Machine-learning estimates, not calculations

surrogate HSE06 gives the Al_Zn-Mn_Ga pair in InGaZnO4 (P2/m) (an ordered alloy) an association energy for Al_Zn(+1) + Mn_Ga(0) → Al_Zn–Mn_Ga(+1) of 0.08 eV. ML-predicted HSE06 predicts that substitutional Sr on the Zr sublattice paired with an extra, interstitial K atom in monoclinic ZrO2 (P21/c) has an energy gain upon Sr_Zr(0) + K_i(+1) → Sr_Zr–K_i(+1) of 0.42 eV. ML-predicted HSE06 predicts that antimony on the aluminum site beside chlorine in place of one oxygen atom in rhombohedral LaAlO3 (R-3c) has an equilibrium binding energy at the valence band's top of -0.33 eV. ML-HSE06 predicts that a complex of an yttrium atom occupying a hafnium site and an extra, interstitial hafnium atom in monoclinic HfO2 has a defect-pair binding energy for Y_Hf(-1) + Hf_i(+4) → Y_Hf–Hf_i(+3) of 1.37 eV. ML-HSE06 gives the O_i defect paired with the P-on-C substitution at nearest-neighbour distance in diamond a binding energy (positive if they attract) (between neutral defects) of 0.85 eV. ML-estimated HSE06 predicts that Fe at a site normally held by Zr and one H atom in an interstitial position on neighbouring sites in HfZrO4 (Pc) (an ordered alloy) has a binding energy (positive if they attract) (Fermi level at the host's own trapped hole's level) of 0.02 eV. ML-predicted HSE06 gives the In-on-Ge substitution paired with one Zn atom in place of a host Ge atom at nearest-neighbour distance in diamond-cubic Ge (Fd-3m) a defect-pair binding energy for In_Ge(-1) + Zn_Ge(-2) + h⁺ → In_Ge–Zn_Ge(-2) of -0.27 eV. estimated HSE06 gives the 1NN complex of Mo substituting for Ga with a single Be interstitial in zinc-blende GaP (F-43m) a binding energy (positive if they attract) (Fermi level at the conduction band's bottom) of 0.82 eV.